crystal; space group; case; theory; remark; result
Sn3Zn3Se2S4; P63mc, no. 186; evaluated at temperature T = 300 K; ML-r2SCAN+rVV10; -; lattice thermal conductivity κ_pure of isotopically pure material 2.37 W m⁻¹ K⁻¹
a-Al0.56Ti0.25Li0.19O1.435; -; -; ML-r2SCAN+rVV10; a learned potential made the glass; Young's modulus 127 GPa